Estimated by a model fitted to DFT

ML-predicted hybrid DFT (HSE06) gives the Mn_i–Sb_Ge center in germanium (Ge) a binding energy (positive if they attract) (Sb_Ge(+1) + Mn_i(+1) → Sb_Ge–Mn_i(+2)) of -0.14 eV. ML-hybrid DFT (HSE06) gives the Si_Zr–Cu_Zr center in monoclinic zirconia a binding energy (positive if they attract) (Cu_Zr(0) + Si_Zr(0) → Cu_Zr–Si_Zr(0)) of 1.01 eV. surrogate DFT (r2SCAN) gives interstitial titanium diffusion in 3C-silicon carbide (q=+3) a migration barrier of 2.84 eV. ML-estimated hybrid DFT (HSE06) predicts that the P_N–Hf_Si center in β-silicon nitride has a binding energy (positive if they attract) (Hf_Si(0) + P_N(+2) + 2 h⁺ → Hf_Si–P_N(+4)) of 1.54 eV. ML-estimated DFT (r2SCAN) predicts that Lu migration by the interstitial mechanism in AlN [P63mc] (wurtzite, charge +3) has a migration barrier of 1.61 eV. ML-DFT (r2SCAN) predicts that interstitial platinum diffusion in zinc-blende boron nitride (q=0) has a migration barrier of 1.59 eV. surrogate hybrid DFT (HSE06) gives the Zr_Ga–Sn_Ga center in gallium nitride (GaN) a binding energy (positive if they attract) (Sn_Ga(+1) + Zr_Ga(+1) + e⁻ → Sn_Ga–Zr_Ga(+1)) of -0.31 eV. estimated hybrid DFT (HSE06) predicts that Ni migration by the interstitial mechanism in HfO2 [P21/c] (monoclinic, charge +3) has a migration barrier of 3.44 eV. surrogate hybrid DFT (HSE06) gives the P_O–Mo_Ga center in monoclinic gallium oxide a binding energy (positive if they attract) (Mo_Ga(+2) + P_O(+1) → Mo_Ga–P_O(+3)) of -0.21 eV. ML-estimated hybrid DFT (HSE06) gives Be on B's site next to Te on As's site in cubic BAs [F-43m] a binding energy (positive if they attract) (between neutral defects) of 2.6 eV. surrogate hybrid DFT (HSE06) gives the Ti_Mo–Mg_Mo center in molybdenite (molybdenum disulfide) [P63/mmc] a binding energy (positive if they attract) (Mg_Mo(-2) + Ti_Mo(-1) → Mg_Mo–Ti_Mo(-3)) of -0.37 eV. surrogate hybrid DFT (HSE06) predicts that the Ge_C–Au_C center in carbon (C) [Fd-3m] has a binding energy (positive if they attract) (Au_C(+1) + Ge_C(0) → Au_C–Ge_C(+1)) of 1.47 eV. ML-hybrid DFT (HSE06) predicts that the Mn_i–Ag_Zn center in zinc oxide (ZnO) (remark: shallow levels aren't counted) has a transition level above valence band (+2/+1) of 1.08 eV. ML-estimated hybrid DFT (HSE06) gives Li on Si's site next to Sc on Si's site in α-quartz SiO2 [P3221] (remark: shallow levels aren't counted) a transition level above valence band (-1/-2) of 3.39 eV. ML-estimated hybrid DFT (HSE06) gives a vanadium atom occupying a germanium lattice site paired with a phosphorus atom occupying a silicon lattice site in zinc-blende SiGe (atomically ordered alloy) (remark: shallow levels aren't counted) a transition level above valence band (+2/0) of 0.06 eV. estimated DFT (r2SCAN) gives diffusion of gold-site germanium via gold vacancies in gold (Au) a migration barrier of 0.3 eV. ML-estimated hybrid DFT (HSE06) predicts that the Y_In–Y_In center in bixbyite indium oxide has a binding energy (positive if they attract) (Fermi level at mid-gap) of -0.02 eV. ML-hybrid DFT (HSE06) gives the La_Ga–Ge_In center in IGZO (InGaZnO4) [P2/m] (atomically ordered alloy) a binding energy (positive if they attract) (Ge_In(+1) + La_Ga(+1) → Ge_In–La_Ga(+2)) of 0.11 eV. ML-predicted hybrid DFT (HSE06) gives Co migration by the interstitial mechanism in ZnSe [F-43m] (zinc-blende, charge +2) a migration barrier of 0.47 eV. ML-estimated hybrid DFT (HSE06) predicts that Se migration by the vacancy mechanism in TiO2 [P42/mnm] (rutile, on O's site, paired with a vacancy of O, charge +2) has a migration barrier of 1.9 eV. ML-predicted hybrid DFT (HSE06) gives the Co_i–Te_O center in alpha-alumina a binding energy (positive if they attract) (Te_O(0) + Co_i(-1) → Te_O–Co_i(-1)) of 0.89 eV. ML-hybrid DFT (HSE06) predicts that Sn migration by the interstitial mechanism in GaSb [F-43m] (zinc-blende, charge 0) has a migration barrier of 0.79 eV. ML-predicted hybrid DFT (HSE06) gives the Ni_i–Lu_Y center in C-type yttrium oxide (remark: shallow levels aren't counted) a transition level above valence band (-1/-2) of 5.52 eV. ML-hybrid DFT (HSE06) gives the W_Be–B_Be center in wurtzite beryllium oxide [P63mc] (remark: shallow levels aren't counted) a transition level above valence band (+1/-1) of 6.75 eV.